crystal  method  remark  band offset VBM(film) − VBM(substrate) [eV]
P3121 GeO2(10-10) on Pnma CaTiO3(010)  ML-r2SCAN+rVV10 with HSE06 band edges  -  -1.01
RuP2(001) with a ZnSnF6(01-12) overlayer  ML-r2SCAN+rVV10 with HSE06 band edges  -  -5.08
P2/c ScTaO4(110) on Pnnm RuP2(101)  ML-r2SCAN+rVV10 with HSE06 band edges  -  -3.41
MgMoO4(010) with a BaMg2Bi2(0001) overlayer  ML-r2SCAN+rVV10 with HSE06 band edges  -  4.73
P-1 HfZrO4(001) [baddeleyite (001)] on P42/nmc ZrO2(001)  ML-r2SCAN+rVV10 with HSE06 band edges  -  0.49
Ba2PdF6(100) with a KHoS2(0001) overlayer  ML-r2SCAN+rVV10 with HSE06 band edges  4f levels left out  2.81
I41/amd HfSiO4(110) on R-3m Ba3Nb2O8(0001)  ML-r2SCAN+rVV10 with HSE06 band edges  -  -1.89
Fm-3m MgSe(100) on Ibam SiSe2(010)  ML-r2SCAN+rVV10 with HSE06 band edges  -  1.15
Bi2MgO6(100) with a BaWO4(101) overlayer  ML-r2SCAN+rVV10 with HSE06 band edges  -  0.29
CaZrO3(010) with a BaS(100) overlayer  ML-r2SCAN+rVV10 with HSE06 band edges  -  1.61
BeTe(110) with a LiRhO2(0001) overlayer  ML-r2SCAN+rVV10 with HSE06 band edges  -  0.67
R32 Ga7Te10(01-12) on Fm-3m RbBr(100), fit 2  ML-r2SCAN+rVV10 with HSE06 band edges  -  2.23